Predictions of a model fitted to DFT for materials that may not exist (not calculations).

We ran ML-r²SCAN+rVV10 with HSE06 band edges on I-42m Ag2ZnSnS4(001) on I-42d CuGaS2(110) and found that its valence band offset (Ag2ZnSnS4 relative to CuGaS2) is 0.1 eV.

When a cubic indium phosphide (110)/cubic germanium(100) stack is calculated with ML-r²SCAN+rVV10 with HSE06 band edges, the valence band offset (InP relative to Ge) is -1.0 eV.

When R-3m CuCrO2(01-12) on C2/m As2Te3(001) is calculated with ML-r²SCAN+rVV10 with HSE06 band edges, the valence band offset (CuCrO2 relative to As2Te3) is -0.8 eV.

We ran ML-r²SCAN+rVV10 with HSE06 band edges on a cubic indium arsenide (110)/trigonal Sm2O2Se(01-11) stack (remark: 4f levels left out) and found that its valence band offset (InAs relative to Sm2O2Se) is 0.8 eV.